In0.875Ga0.125As0.5625Sb0.4375/In0.5Al0.4375Ga0.0625As0.875Sb0.125 on InAs(001); ML-HSE06 + spin-orbit coupling (remark: this method failed a lab check); VBO (first layer relative to the second layer) 0.41 eV
AlN/In<sub>0.3125</sub>Al<sub>0.6875</sub>N heterojunction, (0001) orientation, at the in-plane lattice constant of GaN; ML-HSE06 + spin-orbit coupling (remark: this method failed a lab check); VBO (first layer relative to the second layer) -0.52 eV
In0.25Ga0.75Sb/InAs on Ge(110); ML-HSE06 + spin-orbit coupling (remark: this method failed a lab check); VBO (first layer relative to the second layer) 0.87 eV
Si<sub>0.125</sub>Sn<sub>0.875</sub>/Zn heterojunction, (001) orientation, at the in-plane lattice constant of Si<sub>0.3125</sub>Ge<sub>0.6875</sub>; ML-HSE06 + spin-orbit coupling (remark: this method failed a lab check); VBO (first layer relative to the second layer) 1.17 eV
Si<sub>0.03125</sub>Ge<sub>0.96875</sub>/In<sub>0.4375</sub>Al<sub>0.375</sub>Ga<sub>0.1875</sub>As<sub>0.5</sub>P<sub>0.5</sub> heterojunction, (001) orientation, at the in-plane lattice constant of InP; ML-HSE06 + spin-orbit coupling (remark: this method failed a lab check); VBO (first layer relative to the second layer) 0.96 eV
InAs/In<sub>0.25</sub>Al<sub>0.75</sub>As<sub>0.5625</sub>Sb<sub>0.4375</sub> heterojunction, (001) orientation, at the in-plane lattice constant of In<sub>0.375</sub>Al<sub>0.625</sub>As; ML-HSE06 + spin-orbit coupling (remark: this method failed a lab check); VBO (first layer relative to the second layer) -0.01 eV
In<sub>0.125</sub>Al<sub>0.875</sub>As/Al<sub>0.5</sub>Ga<sub>0.5</sub>P heterojunction, (110) orientation, at the in-plane lattice constant of GaAs; ML-HSE06 + spin-orbit coupling (remark: this method failed a lab check); VBO (first layer relative to the second layer) 0.22 eV
Al<sub>0.6875</sub>Ga<sub>0.3125</sub>Sb/AlAs<sub>0.1875</sub>Sb<sub>0.8125</sub> heterojunction, (001) orientation, at the in-plane lattice constant of In<sub>0.625</sub>Ga<sub>0.375</sub>As; ML-HSE06 + spin-orbit coupling (remark: this method failed a lab check); VBO (first layer relative to the second layer) 0.30 eV
ZnS/Zn<sub>0.5625</sub>Mg<sub>0.4375</sub>S heterojunction, (001) orientation, at the in-plane lattice constant of GaAs; ML-HSE06 + spin-orbit coupling (remark: this method failed a lab check); VBO (first layer relative to the second layer) 0.48 eV
InAs/In<sub>0.75</sub>Al<sub>0.25</sub>P heterojunction, (001) orientation, at the in-plane lattice constant of InAs; ML-HSE06 + spin-orbit coupling (remark: this method failed a lab check); VBO (first layer relative to the second layer) 0.27 eV
In<sub>0.125</sub>Ga<sub>0.875</sub>As<sub>0.25</sub>Sb<sub>0.75</sub>/InAs<sub>0.75</sub>Sb<sub>0.25</sub> heterojunction, (001) orientation, at the in-plane lattice constant of InAs; ML-HSE06 + spin-orbit coupling (remark: this method failed a lab check); VBO (first layer relative to the second layer) 0.22 eV
In0.5625Ga0.4375As0.8125P0.1875/Cd0.0625Mg0.9375Se on GaAs(001); ML-HSE06 + spin-orbit coupling (remark: this method failed a lab check); VBO (first layer relative to the second layer) 1.71 eV
ZnSe<sub>0.375</sub>Te<sub>0.625</sub>/Al<sub>0.625</sub>Ga<sub>0.375</sub>As<sub>0.625</sub>Sb<sub>0.375</sub> heterojunction, (001) orientation, at the in-plane lattice constant of InP; ML-HSE06 + spin-orbit coupling (remark: this method failed a lab check); VBO (first layer relative to the second layer) -0.37 eV
In<sub>0.125</sub>Ga<sub>0.875</sub>As/In<sub>0.3125</sub>Al<sub>0.6875</sub>As<sub>0.3125</sub>P<sub>0.6875</sub> heterojunction, (110) orientation, at the in-plane lattice constant of GaAs; ML-HSE06 + spin-orbit coupling (remark: this method failed a lab check); VBO (first layer relative to the second layer) 0.72 eV
Al0.25Ga0.75P0.1875Sb0.8125/Ge0.96875Sn0.03125 on AlP0.5Sb0.5(001); ML-HSE06 + spin-orbit coupling (remark: this method failed a lab check); VBO (first layer relative to the second layer) -0.08 eV
InAs<sub>0.5</sub>P<sub>0.5</sub>/InP heterojunction, (001) orientation, at the in-plane lattice constant of In<sub>0.625</sub>Al<sub>0.375</sub>As; ML-HSE06 + spin-orbit coupling (remark: this method failed a lab check); VBO (first layer relative to the second layer) 0.26 eV
GaSb/AlAs<sub>0.8125</sub>Sb<sub>0.1875</sub> heterojunction, (001) orientation, at the in-plane lattice constant of InP; ML-HSE06 + spin-orbit coupling (remark: this method failed a lab check); VBO (first layer relative to the second layer) 1.10 eV
AlSb/MgSe heterojunction, (001) orientation, at the in-plane lattice constant of Zn<sub>0.625</sub>Cd<sub>0.375</sub>Se; ML-HSE06 + spin-orbit coupling (remark: this method failed a lab check); VBO (first layer relative to the second layer) 2.49 eV
ZnS<sub>0.6875</sub>Te<sub>0.3125</sub>/AlAs heterojunction, (001) orientation, at the in-plane lattice constant of GaAs<sub>0.375</sub>P<sub>0.625</sub>; ML-HSE06 + spin-orbit coupling (remark: this method failed a lab check); VBO (first layer relative to the second layer) -0.12 eV
GaAs<sub>0.625</sub>Sb<sub>0.375</sub>/In<sub>0.25</sub>Al<sub>0.75</sub>As<sub>0.6875</sub>Sb<sub>0.3125</sub> heterojunction, (001) orientation, at the in-plane lattice constant of InAs<sub>0.25</sub>P<sub>0.75</sub>; ML-HSE06 + spin-orbit coupling (remark: this method failed a lab check); VBO (first layer relative to the second layer) 0.43 eV
GaAs<sub>0.5625</sub>P<sub>0.125</sub>Sb<sub>0.3125</sub>/In<sub>0.4375</sub>Ga<sub>0.5625</sub>As<sub>0.8125</sub>Sb<sub>0.1875</sub> heterojunction, (110) orientation, at the in-plane lattice constant of InP; ML-HSE06 + spin-orbit coupling (remark: this method failed a lab check); VBO (first layer relative to the second layer) 0.07 eV
Al<sub>0.3125</sub>Ga<sub>0.6875</sub>As<sub>0.25</sub>Sb<sub>0.75</sub>/Al<sub>0.75</sub>Ga<sub>0.25</sub>Sb heterojunction, (001) orientation, at the in-plane lattice constant of GaSb; ML-HSE06 + spin-orbit coupling (remark: this method failed a lab check); VBO (first layer relative to the second layer) 0.14 eV
In<sub>0.3125</sub>Ga<sub>0.6875</sub>As<sub>0.6875</sub>P<sub>0.3125</sub>/Al<sub>0.9375</sub>Ga<sub>0.0625</sub>As<sub>0.9375</sub>P<sub>0.0625</sub> heterojunction, (110) orientation, at the in-plane lattice constant of AlAs<sub>0.8125</sub>P<sub>0.1875</sub>; ML-HSE06 + spin-orbit coupling (remark: this method failed a lab check); VBO (first layer relative to the second layer) 0.56 eV
In0.3125Ga0.6875As0.25Sb0.75/In0.25Ga0.75Sb on InAs(001); ML-HSE06 + spin-orbit coupling (remark: this method failed a lab check); VBO (first layer relative to the second layer) -0.17 eV
In<sub>0.25</sub>Al<sub>0.75</sub>N/Al<sub>0.75</sub>Ga<sub>0.25</sub>N heterojunction, (0001) orientation, at the in-plane lattice constant of GaN; ML-HSE06 + spin-orbit coupling (remark: this method failed a lab check); VBO (first layer relative to the second layer) 0.24 eV
In<sub>0.125</sub>Ga<sub>0.875</sub>N/Al<sub>0.6875</sub>Ga<sub>0.3125</sub>N heterojunction, (0001) orientation, at the in-plane lattice constant of GaN; ML-HSE06 + spin-orbit coupling (remark: this method failed a lab check); VBO (first layer relative to the second layer) 0.56 eV
CdSe/AlP heterojunction, (001) orientation, at the in-plane lattice constant of GaAs; ML-HSE06 + spin-orbit coupling (remark: this method failed a lab check); VBO (first layer relative to the second layer) 0.17 eV
In<sub>0.25</sub>Ga<sub>0.75</sub>As/In<sub>0.25</sub>Al<sub>0.3125</sub>Ga<sub>0.4375</sub>As heterojunction, (001) orientation, at the in-plane lattice constant of GaAs; ML-HSE06 + spin-orbit coupling (remark: this method failed a lab check); VBO (first layer relative to the second layer) 0.17 eV
GaSb/In0.5Al0.4375Ga0.0625As on InP(001); ML-HSE06 + spin-orbit coupling (remark: this method failed a lab check); VBO (first layer relative to the second layer) 1.11 eV
Al0.125Ga0.875As/In0.375Al0.625As0.625P0.375 on GaAs(110); ML-HSE06 + spin-orbit coupling (remark: this method failed a lab check); VBO (first layer relative to the second layer) 0.31 eV
In<sub>0.5625</sub>Al<sub>0.4375</sub>As/In<sub>0.5</sub>Al<sub>0.125</sub>Ga<sub>0.375</sub>As heterojunction, (001) orientation, at the in-plane lattice constant of InP; ML-HSE06 + spin-orbit coupling (remark: this method failed a lab check); VBO (first layer relative to the second layer) -0.16 eV
In<sub>0.8125</sub>Al<sub>0.1875</sub>P/Al<sub>0.1875</sub>Ga<sub>0.8125</sub>P heterojunction, (001) orientation, at the in-plane lattice constant of InP; ML-HSE06 + spin-orbit coupling (remark: this method failed a lab check); VBO (first layer relative to the second layer) -0.36 eV